Estimates, from a fitted model

Columns: ML-estimated thermal conductivity [W/(m K)]; ML-estimated heat of formation [eV/atom]
Na2CrH12W0.5S1.5O14 1.36 -1.43
ScBS3 5.4 -1.33
Rb5Pb2Cl13 0.66 -1.60
Sb2Ag 16.6 0.01
GaBiTe3 0.75 -0.31
O7Si2Y1.84Yb0.16 5.0 -3.59
Rb2GdLuF8 2.03 -3.96
Hf0.15Zr0.85B2 105 -1.07
Cd0.21Zn0.79Te 3.40 -0.57
K0.9Rb0.1Cl 3.25 -2.26
Cd8Sn3Ge 22.6 -0.01
Sr3In5 8.9 -0.48
HgTiS3 0.81 -0.93
Na3Pr3Ir2Se10 0.93 -1.29
CsBiSF2 0.76 -1.95
Ba0.9Te0.88Pb0.12Se0.1 0.85 -1.81
Mg2Ge0.74Si0.26 3.90 -0.33
As3Er2K3 1.78 -0.96
BrRhSb 6.7 -0.59
Sr4GdB3O10 1.53 -3.25
AgLaTi2O6 1.51 -3.00
Cs3CdSb3S7 0.57 -0.81
Li2YbBiF8 1.59 -3.35
Zr0.51Ti0.49CoSb 11.7 -0.71
As4SeSi3 4.91 -0.23
Tb3Cu3Si4 [I-43d] 17.0 -0.70
Tl0.2Cu0.8Se 3.39 -0.22
BaMgSiO4 2.15 -3.34
CsAgS 0.61 -0.83
NaCs2Cd2BF10 0.82 -2.86
SeI [Aea2] 0.94 0.02
Ti0.82Nb0.18C 37.9 -0.94